Estimates for ideal, clean interfaces

| compound | theory | remark | result |
|---|---|---|---|
| tetragonal MnIr(101) on top of cubic Pd13Te3(111) | ML-predicted r2SCAN+rVV10 | - | ideal work of separation (W_sep) 3.39 J/m2 |
| tetragonal Nb21S8(100) on top of face-centered cubic Rh(110) | ML-predicted r2SCAN+rVV10 | - | ideal work of separation (W_sep) 4.42 J/m2 |
| tetragonal Ti5Te4(100) on top of tetragonal MnIr(112) | ML-predicted r2SCAN+rVV10 | - | ideal work of separation (W_sep) 1.98 J/m2 |
| rhombohedral RbYS2(0001) on top of cubic PbS(111) | ML-predicted r2SCAN+rVV10 | - | ideal work of separation (W_sep) 0.93 J/m2 |
| monoclinic HfO2(10-1) on top of orthorhombic perovskite BaPbO3(001) | ML-predicted r2SCAN+rVV10 | - | ideal work of separation (W_sep) 2.07 J/m2 |
| hexagonal NbAu2(10-10) on top of CaF2-type NiSi2(110) | ML-predicted r2SCAN+rVV10 | - | ideal work of separation (W_sep) 3.52 J/m2 |
| β-Ta2N(10-10) on top of cubic LaNi2(100) | ML-predicted r2SCAN+rVV10 | - | ideal work of separation (W_sep) 3.58 J/m2 |
| orthorhombic CuTe(001) on top of cubic TiN(100) | ML-predicted r2SCAN+rVV10 | - | ideal work of separation (W_sep) 0.74 J/m2 |
| interface between Au(111) and WB(110) (α-MoB type) | ML-predicted r2SCAN+rVV10 | this method has passed no lab check, and failed one on pairs that react | separation work 2.45 J/m2 |
| tetragonal Nb4O5(100) on top of cation-ordered rock-salt Li3NbO4(110) | ML-predicted r2SCAN+rVV10 | this method failed a lab check: work of separation | ideal work of separation (W_sep) 1.69 J/m2 |
| tetragonal AgGaS2(101) on top of orthorhombic LaYO3(001) | ML-predicted r2SCAN+rVV10 | - | ideal work of separation (W_sep) 1.41 J/m2 |
| monoclinic ZrTe3(001) on top of rhombohedral NiS(10-11) | ML-predicted r2SCAN+rVV10 | - | ideal work of separation (W_sep) 0.43 J/m2 |
| Pm-3m YPd3(100) on Pbcm TlF(100) | ML-predicted r2SCAN+rVV10 | this method failed a lab check: work of separation | ideal work of separation (W_sep) 1.09 J/m2 |
| 1T-PtTe2(0001) on top of ζ-Fe2N-type W2C(101) | ML-predicted r2SCAN+rVV10 | - | ideal work of separation (W_sep) 2.21 J/m2 |
| orthorhombic Cu2GeTe3(101) on top of hexagonal BN(0001) | ML-predicted r2SCAN+rVV10 | this method failed a lab check: work of separation | ideal work of separation (W_sep) 0.26 J/m2 |
| hexagonal CuS(0001) on top of hexagonal MoN(11-20) | ML-predicted r2SCAN+rVV10 | - | ideal work of separation (W_sep) 2.4 J/m2 |
| I4/mmm HfH2(101) on Pm-3m K3OI(100) | ML-predicted r2SCAN+rVV10 | this method failed a lab check: work of separation | ideal work of separation (W_sep) 1.01 J/m2 |
| cubic BAs(100) on top of cubic LaP(100) | ML-predicted r2SCAN+rVV10 | - | ideal work of separation (W_sep) 1.25 J/m2 |
| tetragonal TiAl3(112) on top of rhombohedral NaHF2(01-12) | ML-predicted r2SCAN+rVV10 | this method failed a lab check: work of separation | ideal work of separation (W_sep) 0.57 J/m2 |
| interface between TiAl(101) and MgWO4(010) (wolframite type) | ML-predicted r2SCAN+rVV10 | this method failed a lab check: a work of adhesion's change between two substrates | separation work 1.44 J/m2 |
| cubic TmMg(100) on top of cubic TbHg(111) | ML-predicted r2SCAN+rVV10 | - | ideal work of separation (W_sep) 2.25 J/m2 |
| AlB2-type YbSi2(10-11) on top of hexagonal NbB2(0001) | ML-predicted r2SCAN+rVV10 | - | ideal work of separation (W_sep) 3.74 J/m2 |
| rhombohedral CuFeO2(01-12) on top of cubic SrS(100) | ML-predicted r2SCAN+rVV10 | - | ideal work of separation (W_sep) 0.68 J/m2 |
| Pnma Mg2SiO4(100) on R-3m CuRhO2(01-12) | ML-predicted r2SCAN+rVV10 | - | ideal work of separation (W_sep) 1.55 J/m2 |